formula; space group; case; functional; defect formation energy [eV]
CsAcO2; R-3m; neutral vacancy on the Ac sublattice (VAc), Ac-rich conditions; ML-DFT (r2SCAN); 10.9
Sc5Al9; R-3m; neutral vacancy on the Sc sublattice (VSc), Sc-rich conditions; ML-DFT (r2SCAN); 2.3
BaPdSi; P213; neutral Pd vacancy, Pd-rich; ML-DFT (r2SCAN); 2.6
HfRu2Se6; Pnnm; neutral Se vacancy, Se-rich; ML-DFT (r2SCAN); 2.6
MnPd8Cu2; C2/m; neutral vacancy on the Pd sublattice (VPd), Pd-rich conditions; ML-DFT (r2SCAN); 1.2
TaIrSi; Ima2; neutral vacancy on the Si sublattice (VSi), Si-rich conditions; ML-DFT (r2SCAN); 2.8
Y3Fe7Zn; P63/mmc; neutral Fe vacancy, Fe-rich; ML-DFT (r2SCAN); 1.5
InGa2Ge3; Ama2; neutral Ga vacancy, Ga-rich; ML-DFT (r2SCAN); 1.6
Sc8PtAl2; C2/m; neutral Al vacancy, Al-rich; ML-DFT (r2SCAN); 2.5
Ag2InFeSe4; I-4; neutral vacancy on the Ag sublattice (VAg), Ag-rich conditions; ML-r²SCAN+rVV10; 0.8
ordered Ba0.75Ca0.25TiO3; I4mm; neutral vacancy on the Ti sublattice (VTi), Ti-rich conditions; ML-DFT (r2SCAN); 13.8
Ca6SiGe2S12; P-1; neutral vacancy on the S sublattice (VS), S-rich conditions; ML-r²SCAN+rVV10; 1.6
CoBeAl3; Cmcm; neutral Al vacancy, Al-rich; ML-DFT (r2SCAN); 1.4
Sc2AlPt; Amm2; neutral vacancy on the Pt sublattice (VPt), Pt-rich conditions; ML-DFT (r2SCAN); 3.5
CaC2; C2/c; neutral vacancy on the C sublattice (VC), C-rich conditions; ML-DFT (r2SCAN); 2.3
CaCdPb; P-62m; neutral vacancy on the Pb sublattice (VPb), Pb-rich conditions; ML-DFT (r2SCAN); 1.2
HfO(CO3); Pbca; neutral O vacancy, O-rich; ML-r²SCAN+rVV10; 4.5
Na2Cu2PoO6; C2/m; neutral vacancy on the Po sublattice (VPo), Po-rich conditions; ML-DFT (r2SCAN); 6.8
BiAsS3; Pnma; neutral vacancy on the As sublattice (VAs), As-rich conditions; ML-DFT (r2SCAN); 1.9
EuPd2Ga; Pnma; neutral Eu vacancy, Eu-rich; ML-DFT (r2SCAN); 3.0
Y3Cd4Si12; Cmce; neutral vacancy on the Si sublattice (VSi), Si-rich conditions; ML-DFT (r2SCAN); 0.1
LaCr2P4; Fddd; neutral vacancy on the La sublattice (VLa), La-rich conditions; ML-DFT (r2SCAN); 4.9
Rb2BaTiW2O9; P3m1; neutral vacancy on the O sublattice (VO), O-rich conditions; ML-DFT (r2SCAN); 6.1
SiIrO4; I41md; neutral vacancy on the Si sublattice (VSi), Si-rich conditions; ML-DFT (r2SCAN); 9.7